Compound & Symmetry & Method & Bulk modulus B [GPa] \\
\hline
Rh$_{5}$Ge$_{3}$ & C2/c, monoclinic & ML-r²SCAN & 202 \\
TiNb(VO$_{4}$)$_{3}$ & P$\bar{1}$, triclinic & ML-r²SCAN & 56 \\
Sc$_{4}$SrGa$_{12}$ & Im$\bar{3}$m, cubic & ML-r²SCAN & 77 \\
BaIr$_{2}$Mg$_{2}$ & Fddd, orthorhombic & ML-r²SCAN & 72 \\
C4Li6CuO6 & P21/c & ML-r2SCAN+rVV10 & 52 \\
AlV$_{3}$Co$_{4}$SiB$_{2}$ & Fd$\bar{3}$m, cubic & ML-r²SCAN & 241 \\
Y$_{5}$Ga$_{3}$Fe$_{5}$CuPb$_{3}$ & P$\bar{1}$, triclinic & ML-r²SCAN & 77 \\
diantimony trisulfide & R$\bar{3}$c, rhombohedral & ML-r2SCAN+rVV10 & 43 \\
PdTa$_{10}$N$_{2}$H$_{8}$F$_{3}$ & I222, orthorhombic & ML-r2SCAN+rVV10 & 170 \\
Mo$_{3}$NbPt$_{2}$ & P$\bar{6}$m2, hexagonal & ML-r²SCAN & 267 \\
C$_{22}$H$_{18}$Cr$_{2}$HgO$_{10}$ & P$\bar{1}$, triclinic & ML-r2SCAN+rVV10 & 11 \\
HfCoSi$_{2}$ & P2$_{1}$/m, monoclinic & ML-r²SCAN & 172 \\